Surrogate-model predictions

- monoclinic HfO2, complex of a B_Hf substitution and interstitial F: ML-estimated HSE06 binding energy (positive if they attract) (Fermi level at the conduction band's bottom) 0.03 eV
- α-quartz SiO2 (P3221), complex of substitutional Sc on the Si sublattice and interstitial K: estimated HSE06 energy released by the reaction Sc_Si(-1) + K_i(+1) → Sc_Si–K_i(0) 1.34 eV
- 4H-SiC, O_i defect directly beside one Sn atom in place of a host C atom: estimated HSE06 complex binding energy, Sn_C(+1) + O_i(0) → Sn_C–O_i(+1) 0.78 eV
- alpha-Al2O3 (R-3c), C_Al-Sn_Al complex: ML-estimated HSE06 binding energy of the complex formed via C_Al(-1) + Sn_Al(+1) → C_Al–Sn_Al(0) 1.34 eV
- wurtzite AlN, single P atom replacing Al with one C atom in place of a host N atom as its nearest neighbour: ML-HSE06 binding energy (positive if they attract) (between neutral defects) 3.68 eV